Estimated by a model fitted to DFT

Pm$\bar{3}$n Mo$_{3}$Ga(110)/Cmc2$_{1}$ Sr$_{2}$Nb$_{2}$O$_{7}$(010) interface by estimated r2SCAN+rVV10 (remark: this method failed a lab check: work of separation) → W$_{sep}$ 1.82 J/m²
Pnma Pt2Ge3(001) on I4/mmm Sr4As2O(001) by estimated r2SCAN+rVV10 (remark: this method failed a lab check: work of separation) → W$_{sep}$ 1.27 J/m²
P6/mmm YGa2(10-11) on P63/mmc Nb4AlC3(0001) by estimated r2SCAN+rVV10 → W$_{sep}$ 3.38 J/m²
F$\bar{4}$3m GaN(111)A/R$\bar{3}$m NaScO$_{2}$(0001) interface by estimated r2SCAN+rVV10 → W$_{sep}$ 1.04 J/m²
P6$_{3}$mc Ru$_{7}$B$_{3}$(0001)/P$\bar{3}$m1 Ti$_{2}$O(0001) interface by estimated r2SCAN+rVV10 → W$_{sep}$ 6.34 J/m²
P6$_{3}$/mmc Ti$_{2}$GaN(0001)/Fm$\bar{3}$m ScB$_{12}$(111) interface by estimated r2SCAN+rVV10 → W$_{sep}$ 8.53 J/m²
Fm$\bar{3}$m Au(100)/I4/mmm Ba$_{4}$As$_{2}$O(101) interface by estimated r2SCAN+rVV10 (remark: this method failed a lab check: work of separation) → W$_{sep}$ 1.28 J/m²
P4$_{2}$/mnm IrO$_{2}$(101)/Cmcm YGe(010) interface by estimated r2SCAN+rVV10 → W$_{sep}$ 3.31 J/m²
Fm$\bar{3}$m Pd(100)/P$\bar{6}$m2 ZrTe(10$\bar{1}$1) interface by estimated r2SCAN+rVV10 → W$_{sep}$ 3.73 J/m²
P4/mmm MnPt(101)/Pm$\bar{3}$m ThTe(110) interface by estimated r2SCAN+rVV10 → W$_{sep}$ 2.48 J/m²
I$\bar{4}$2m NiSi$_{3}$P$_{4}$(102)/Fm$\bar{3}$m LiCl(100) interface by estimated r2SCAN+rVV10 → W$_{sep}$ 0.21 J/m²
I4$_{1}$/amd WB(001)/P3$_{1}$21 IrGe$_{4}$(10$\bar{1}$1) interface by estimated r2SCAN+rVV10 → W$_{sep}$ 2.34 J/m²